Estimated by a model fitted to DFT

[ML-predicted r²SCAN+rVV10] Y (0001) deposited on scheelite-type LiYF4 (101) (remark: this method failed a lab check: a work of adhesion's change between two substrates): work of separation = 0.85 J/m²
[ML-predicted r²SCAN+rVV10] Pt2Ge3 (100) covered by Pb (111): work of separation = 1.99 J/m²
[ML-predicted r²SCAN+rVV10] Be (0001) deposited on valentinite-type Sb2O3 (100) (remark: this method failed a lab check: a work of adhesion's change between two substrates): work of separation = 0.25 J/m²
[ML-predicted r²SCAN+rVV10] MgCu2 (100) covered by PaAs2 (001): work of separation = 1.77 J/m²
[ML-predicted r²SCAN+rVV10] Pt6Si5 (001) covered by Mg (0001): work of separation = 2.64 J/m²
[ML-predicted r²SCAN+rVV10] CaAl4O7 (100) covered by CoSn (0001) (remark: this method failed a lab check: work of separation): work of separation = 0.86 J/m²
[ML-predicted r²SCAN+rVV10] SrMoO4 (101) covered by ZnO (10-10): work of separation = 0.85 J/m²
[ML-predicted r²SCAN+rVV10] FeNi3 (110) covered by NiAl (110): work of separation = 3.61 J/m²
[ML-predicted r²SCAN+rVV10] Zn(0001) on LaInO3(010) (orthorhombic perovskite structure) (remark: this method failed a lab check: a work of adhesion's change between two substrates): work of separation = 1.75 J/m²
[ML-predicted r²SCAN+rVV10] CaCl2 (100) covered by HfTe2 (0001) (remark: this method failed a lab check: work of separation): work of separation = 0.15 J/m²
[ML-predicted r²SCAN+rVV10] Hf3AlN (001) covered by RuB2 (001): work of separation = 4.04 J/m²
[ML-predicted r²SCAN+rVV10] BaHfN2 (001) covered by Au (100) (remark: this method failed a lab check: work of separation): work of separation = 1.13 J/m²
[ML-predicted r²SCAN+rVV10] tetragonal PbTiO3 (100) covered by TiCoSb (110): work of separation = 1.73 J/m²
[ML-predicted r²SCAN+rVV10] Ir3Si (101) covered by VRh3 (110): work of separation = 4.96 J/m²
[ML-predicted r²SCAN+rVV10] Pm-3m Ti3AlN(100) on P-3m1 Ta2C(01-11): work of separation = 4.01 J/m²
[ML-predicted r²SCAN+rVV10] C2/m NbAs2(001) on P42/m PdS(110) (remark: this method failed a lab check: work of separation): work of separation = 2.56 J/m²
[ML-predicted r²SCAN+rVV10] BaSb2O6 (11-20) covered by Os (10-10) (remark: this method failed a lab check: work of separation): work of separation = 2.09 J/m²
[ML-predicted r²SCAN+rVV10] ScNi2 (110) covered by TaSb2 (10-1): work of separation = 2.44 J/m²
[ML-predicted r²SCAN+rVV10] BaAgSb (10-10) covered by ScAl3 (110) (remark: this method failed a lab check: work of separation): work of separation = 1.1 J/m²
[ML-predicted r²SCAN+rVV10] SrTe (100) covered by YPtSb (100): work of separation = 1.25 J/m²
[ML-predicted r²SCAN+rVV10] As2S3 (010) covered by HgI2 (001): work of separation = 0.21 J/m²
[ML-predicted r²SCAN+rVV10] Te (10-10) covered by Al (110) (remark: this method failed a lab check: work of separation): work of separation = 0.94 J/m²
[ML-predicted r²SCAN+rVV10] YAlO3 (100) covered by orthorhombic BiVO4 (010): work of separation = 1.34 J/m²
[ML-predicted r²SCAN+rVV10] Y(0001) on N-ended TaN(10−12) (tungsten carbide structure) (remark: this method has passed no lab check, and failed one on pairs that react): work of separation = 3.93 J/m²